Surrogate-model predictions

According to ML-estimated r²SCAN+rVV10, I4/mmm Y2BiO2(001) on Cmcm NiB(111) has a work of separation per unit area of 2.8 J/m².

According to ML-estimated r²SCAN+rVV10, Fm-3m NaBr(100) on Fd-3m ZnAl2O4(100) has a work of separation per unit area of 0.9 J/m².

At the ML-estimated r²SCAN+rVV10 level, the dicalcium silicide (100)/cubic carbon(111) interface shows a work of separation per unit area of 1.8 J/m².

According to ML-estimated r²SCAN+rVV10, Pm-3m TiRu(100) on Pnma Fe3C(110) has a work of separation per unit area of 4.5 J/m².

According to ML-estimated r²SCAN+rVV10, the ScPt(110)/tricalcium tungstate (010) interface (remark: this method failed a lab check: work of separation) has a work of separation per unit area of 1.9 J/m².

At the ML-estimated r²SCAN+rVV10 level, R-3m Y2C(10-14) on P4/mbm Hf3Ge2(100) shows a work of separation per unit area of 2.4 J/m².

According to ML-estimated r²SCAN+rVV10, the tantalum nitride (10-10) (P-6m2)/tantalum digermanide (0001) interface has a work of separation per unit area of 1.9 J/m².

According to ML-estimated r²SCAN+rVV10, the PtSn(10-10)/BST50(110) [perovskite (100)] interface (remark: this method failed a lab check: work of separation) has a work of separation per unit area of 1 J/m².

According to ML-estimated r²SCAN+rVV10, R-3m PdCoO2(01-12) on I4/mmm MoSi2(101) has a work of separation per unit area of 2.7 J/m².

At the ML-estimated r²SCAN+rVV10 level, Fm-3m CoSi2(110) on P6/mmm MgB2(10-11) shows a work of separation per unit area of 2.8 J/m².

According to ML-estimated r²SCAN+rVV10, the silver(100)/Zr₃Te(100) interface has a work of separation per unit area of 2 J/m².

According to ML-estimated r²SCAN+rVV10, the ditungsten carbide (101)/barium hexafluorosilicate (11-20) interface (remark: this method failed a lab check: work of separation) has a work of separation per unit area of 0.6 J/m².

According to ML-estimated r²SCAN+rVV10, the lanthanum dihydride (111)/Ta₂GaC(0001) interface has a work of separation per unit area of 2.4 J/m².

At the ML-estimated r²SCAN+rVV10 level, Im-3m W(110) on Fd-3m LiZn(111) shows a work of separation per unit area of 2.9 J/m².

At the ML-estimated r²SCAN+rVV10 level, a CuAu(101)/lead tungstate (001) stack (remark: this method failed a lab check: a work of adhesion's change between two substrates) shows an interface separation energy of 0.6 J/m².

At the ML-estimated r²SCAN+rVV10 level, the zirconium ditelluride (0001)/LSO(10-1) interface (remark: this method failed a lab check: work of separation) shows a work of separation per unit area of 0.3 J/m².

According to ML-estimated r²SCAN+rVV10, the sodium(100)/iridium oxide (100) interface has a work of separation per unit area of 2.7 J/m².

At the ML-estimated r²SCAN+rVV10 level, the Ru₅Si₃(110)/cobalt(II) fluoride (100) interface (remark: this method failed a lab check: work of separation) shows a work of separation per unit area of 1.1 J/m².

According to ML-estimated r²SCAN+rVV10, the V₆C₅(0001)/lithium(111) interface has a work of separation per unit area of 2.9 J/m².

At the ML-estimated r²SCAN+rVV10 level, Al3Sc(111) on BaWO4(101) (scheelite structure) (remark: this method failed a lab check: a work of adhesion's change between two substrates) shows an interface separation energy of 0.6 J/m².

At the ML-estimated r²SCAN+rVV10 level, I4/mmm Pa(110) on R-3m KNdS2(10-14) (remark: this method failed a lab check: work of separation) shows a work of separation per unit area of 1.7 J/m².

At the ML-estimated r²SCAN+rVV10 level, the niobium-germanium(100)/Ba₂ZrS₄(001) interface (remark: this method failed a lab check: work of separation) shows a work of separation per unit area of 1.8 J/m².

At the ML-estimated r²SCAN+rVV10 level, R-3c LaAlO3(11-20) on Fm-3m K2SiF6(110) shows a work of separation per unit area of 0.5 J/m².

According to ML-estimated r²SCAN+rVV10, the Pt₃Si(10-1)/tantalum nitride (10-10) (P-62m) interface has a work of separation per unit area of 3.6 J/m².